Sc2MnIr (Fm-3m), (331) surface by ML-DFT-r2SCAN -> work function 3.5 eV
Sr<sub>2</sub>NpWO<sub>6</sub> (P2<sub>1</sub>/c, monoclinic) by ML-r2SCAN+U -> mean electron effective mass 3 electron masses
ZnIn<sub>2</sub>SiN<sub>4</sub> (Pmn2<sub>1</sub>, orthorhombic), at 300 K by ML-DFT-r2SCAN -> isotopically pure lattice thermal conductivity 31 W/(m K)
CrNbTl<sub>5</sub> (P2<sub>1</sub>/m, monoclinic) by ML-r2SCAN+rVV10 -> bulk modulus 47 GPa
TlNi(NbO3)2 (C2/c) by ML-r2SCAN+U -> bulk modulus 88 GPa
ScZnGe (P6<sub>3</sub>/mmc, hexagonal), neutral Sc-site vacancy (VSc), Sc-rich by ML-DFT-r2SCAN -> formation energy 2.2 eV
RuSi (P213), In on Si's site by ML-DFT-HSE06 (remark: further charges may be stable) -> transition level above valence band (0/-1) 0.0 eV
YScO<sub>2</sub>S (P2<sub>1</sub>/m, monoclinic), O-site vacancy (VO) by ML-r2SCAN with HSE06 band edges (remark: further charges may be stable) -> transition level above valence band (+1/0) 2.8 eV
junction between In<sub>0.9375</sub>Al<sub>0.0625</sub>As<sub>0.875</sub>Sb<sub>0.125</sub> and In<sub>0.125</sub>Al<sub>0.75</sub>Ga<sub>0.125</sub>As, pseudomorphic on In<sub>0.3125</sub>Ga<sub>0.6875</sub>Sb(001) by ML-HSE06 + spin-orbit coupling (remark: this method failed a lab check) -> electron barrier from the first layer into the second 0.7 eV
Sb2TeSeS (R3m) by ML-r2SCAN+rVV10 -> estimated band gap 0.5 eV
CaIn6Bi2 (C2/m), (20-1) surface by ML-r2SCAN+rVV10 -> surface energy 0.5 J/m²
Nb2SnB2C (P42/ncm), (102) surface by ML-r2SCAN+rVV10 -> work function 4.2 eV
Ba<sub>3</sub>Nb<sub>2</sub>O<sub>8</sub> (R-3m, rhombohedral), neutral O-site vacancy (VO), O-rich by ML-DFT-r2SCAN -> formation energy 5.9 eV
La3CuGeS7 (P63), Fe on Cu's site by ML-DFT-HSE06 (remark: further charges may be stable) -> transition level above valence band (+1/0) 1.9 eV
CsAlTe2 (C2/m) by ML-r2SCAN+rVV10 -> mean electron effective mass 0.6 electron masses
Cu<sub>2</sub>TiO<sub>5</sub>(110) surface (Pnnm, orthorhombic) by ML-DFT-r2SCAN -> surface energy 0.5 J/m²